Learned estimates of DFT results for real and hypothetical materials

monoclinic Al3MoO6 (P2_1/m, #11)
functional: ML-r2SCAN+U shifted to the HSE06 gap
birefringence at 589 nm: 0.058

trigonal RbMnVF6 (P312, #149)
functional: ML-r2SCAN+U shifted to the HSE06 gap
birefringence at 589 nm: 0.0151

tetragonal BaSrCu2Se2F2 (P4mm, #99)
functional: ML-r2SCAN shifted to the HSE06 gap
birefringence at 589 nm: 0.196

Rb3LaBi2 (Ibam)
functional: ML-r2SCAN+rVV10 shifted to the HSE06 gap
birefringence at 589 nm: 0.44

Sc11Ta3O24 (P-1)
functional: ML-r2SCAN shifted to the HSE06 gap
birefringence at 589 nm: 0.055

monoclinic Rb2GeSnBr6 (P2_1/c, #14)
functional: ML-r2SCAN shifted to the HSE06 gap + SOC
birefringence at 589 nm: 0.116

rhombohedral K4PbF6 (R-3c, #167)
functional: ML-r2SCAN shifted to the HSE06 gap
birefringence at 589 nm: 0.0087

rhombohedral NiSnF6 (R-3, #148)
functional: ML-r2SCAN+U shifted to the HSE06 gap
birefringence at 589 nm: 0.0048